Approximate values from a learned model for materials that may not exist.

When the ζ-Fe2N-structured dimolybdenum carbide (110)–ruthenium(0001) interface is calculated with ML-r2SCAN+rVV10 (remark: this method failed a lab check), the work of separation is 4.70 J/m².
We ran ML-r²SCAN on Cu2ZnSiTe2S2 (space group Fmm2) (remark: without LO-TO splitting) and found that its top optical phonon is 431 cm-1.
We ran ML-r²SCAN on a-B0.44Al0.3Si0.26O1.63 (remark: a learned potential made the glass) and found that its static dielectric constant is 4.52.
We ran ML-r2SCAN+rVV10 with HSE06 band edges on Fm-3m Ag(110) on F-43m AlSb(100) (remark: this method failed a lab check) and found that its electron barrier is 1.09 eV.
We ran ML-r²SCAN on the (201) Au4ZnB2 surface (space group C2/m, #12) and found that its work function is 4.96 eV.
When Y5Co2Pt (space group I4/mcm, #140) is calculated with ML-r²SCAN, the predicted band gap is 0.00 eV.
We ran ML-r²SCAN on K3NaAl4Mo8O32 (space group P-3, #147) and found that its energy of formation is -2.44 eV/atom.
When the tin/gallium antimonide heterojunction grown on GaAs(001) is calculated with ML-HSE06 + spin-orbit coupling (remark: this method failed a lab check), the hole barrier from the first layer into the second is -0.36 eV.